{"compound": "SnSb2O6F2", "space_group": "P-3", "method": "ML-r²SCAN+rVV10", "bulk modulus B0 [GPa]": 57}
{"compound": "C13Ba9CoBiO5", "space_group": "Imma", "method": "ML-r²SCAN+rVV10", "CBM effective mass [m_e]": 1.07}
{"compound": "Ba3Si18IrC16", "space_group": "Cm", "method": "ML-r²SCAN", "predicted Eg [eV]": 0.05}
{"compound": "AlInCu2S4", "space_group": "I-4", "system": "silicon substituting for indium (SiIn)", "method": "ML-r²SCAN with HSE06 band edges", "remark": "further charges may be stable", "(0/+1) charge transition level above the VBM [eV]": 1.92}
{"compound": "NbRu3C", "space_group": "Pm-3m", "system": "neutral C vacancy, C-rich", "method": "ML-r²SCAN", "defect formation energy [eV]": -0.55}
{"compound": "NiHfTi2", "space_group": "P4/mmm", "method": "ML-r²SCAN", "elastic shear modulus [GPa]": 51}
{"compound": "non-crystalline germanium-tellurium-selenium-sulfur (7 at.% Ge, 73 at.% Te, 14 at.% Se and 6 at.% S)", "method": "ML-r²SCAN+D3", "remark": "a learned potential made the glass", "energy of formation [eV per atom]": 0.07}
{"compound": "ordered PdSe0.5S0.5", "space_group": "P21/m", "method": "ML-r²SCAN+rVV10", "hole eff. mass [m_e]": 1.03}
{"compound": "Y3AsO3", "space_group": "P42/m", "method": "ML-r²SCAN", "remark": "without LO-TO splitting", "ω_max(Γ) [1/cm]": 568}
{"compound": "CdAg2F6", "space_group": "P42/mnm", "method": "ML-r²SCAN+U", "CBM effective mass [m_e]": 4.5}
{"compound": "C10S2Cl6", "space_group": "Pc", "system": "(10-3)-oriented surface", "method": "ML-r²SCAN+rVV10", "E_vac − E_VBM [eV]": 5.89}
{"compound": "BaxCa1−xHfO3 (x = 0.5)/LaGaO3 heterojunction on KNbO3(001)", "method": "an ML model of a dielectric-dependent hybrid + SOC", "remark": "this method failed a lab check", "CBO (LaGaO3 − Ba0.5Ca0.5HfO3) [eV]": -0.04}
{"compound": "ZrS3 monolayer supported on VS2", "method": "ML-r²SCAN+rVV10", "work of separation without relaxation [J m⁻²]": 0.29}
{"compound": "AlB4As4N", "space_group": "R3m", "method": "ML-r²SCAN", "optical dielectric constant calculated with r2SCAN": 9.0}
{"compound": "Mn3CSn", "space_group": "Cmcm", "system": "neutral carbon vacancy (VC), C-rich", "method": "ML-r²SCAN", "defect formation energy [eV]": 0.94}
{"compound": "Ir4BiAg3Sc5La6", "space_group": "C2", "method": "ML-r²SCAN", "bulk modulus B0 [GPa]": 67}
{"compound": "Cu9FeY2", "space_group": "Cmmm", "method": "ML-r²SCAN", "elastic shear modulus [GPa]": 47.8}
{"compound": "Mo3PaC4", "space_group": "C2/m", "system": "(31-1) surface", "method": "ML-r²SCAN+rVV10", "work function Φ [eV]": 3.63}
{"compound": "Cs12As4Se13", "space_group": "I-43m", "system": "(100)-oriented surface", "method": "ML-r²SCAN", "energy of nitrogen adsorption with the regularized-restored SCAN (r²SCAN) functional [eV]": 1.84}
{"compound": "amorphous As71Al29 oxynitride with 24% N", "method": "ML-r²SCAN", "remark": "a learned potential made the glass", "energy of formation [eV per atom]": -1.81}
{"compound": "Fd-3m YPt2(110) on R-3m KLaO2(10-14), fit 3", "method": "ML-r²SCAN+rVV10", "remark": "this method failed a lab check", "ideal work of separation [J m⁻²]": 1.40}
{"compound": "Cu8Ga7IrO16", "space_group": "P21/c", "method": "ML-HSE06", "predicted Eg [eV]": 2.10}
{"compound": "C16H13BrO2", "space_group": "P21", "method": "ML-r²SCAN+rVV10", "CBM effective mass [m_e]": 6.8}
{"compound": "scandium orthotantalate (ScTaO4)", "space_group": "I41md", "system": "platinum substituting for tantalum (PtTa)", "method": "ML-HSE06", "remark": "further charges may be stable", "(0/+1) charge transition level above the VBM [eV]": 0.52}
{"compound": "Ni3Mo on amorphous HfO2, interfacial oxygen 2 nm⁻²", "method": "ML-r²SCAN", "remark": "a learned potential made the glass", "ideal work of separation with unrelaxed surfaces [J m⁻²]": 2.57}
{"compound": "HfInKF6", "space_group": "P-31c", "method": "ML-r²SCAN", "CBM effective mass [m_e]": 0.87}
{"compound": "non-crystalline gallium-silicon-phosphorus-sulfur (52 at.% Ga, 8 at.% Si, 9 at.% P and 31 at.% S)", "method": "ML-r²SCAN+rVV10", "remark": "a learned potential made the glass", "elastic modulus (E) [GPa]": 75}
{"compound": "BiOBr monolayer supported on PdBi2", "method": "ML-r²SCAN+rVV10 with HSE06 band edges", "remark": "this method failed a lab check", "n-SBH [eV]": -0.44}
{"compound": "amorphous Si51Ga30Al19 oxide", "method": "ML-r²SCAN+rVV10", "remark": "a learned potential made the glass", "density [g/cm^3]": 3.03}
{"compound": "Ca2IrO8H8", "space_group": "P21/c", "method": "ML-HSE06", "optical dielectric constant": 3.05}
{"compound": "MoCu2O4", "space_group": "Fddd", "system": "nitrogen substituting for oxygen (NO)", "method": "ML-r²SCAN with HSE06 band edges", "remark": "further charges may be stable", "(-1/0) charge transition level above the VBM [eV]": 0.86}
{"compound": "cubic SrTe(100)/hexagonal K3Sb(0001) interface", "method": "ML-r²SCAN+rVV10", "remark": "this method failed a lab check", "ideal work of separation [J m⁻²]": 0.33}